Machine-learning estimates, not calculations

crystal; space group; system; theory; remark; result
low quartz (silicon dioxide); -; Si-site Zr adjacent to Si-site Li; ML-predicted HSE06; -; complex binding energy (> 0 is attractive) for Li(Si)²⁻ + Zr(Si)⁰ ⇌ (Li(Si)–Zr(Si))²⁻ 0.77 eV
zinc-blende GaSb; F-43m; O on Sb's site next to a vacancy of Sb; surrogate HSE06; -; complex binding energy (> 0 is attractive) for Fermi level at the valence band maximum 0.39 eV
fluorite-type cobalt disilicide; Fm3̄m, cubic; B–vacancy pair moving on the Co sublattice; surrogate r2SCAN; -; migration barrier 2.48 eV
rhombohedral lanthanum aluminum oxide; -; Al-site Na adjacent to O-site C; ML-HSE06; shallow levels aren't counted; (3−/4−) transition level above the valence band 4.06 eV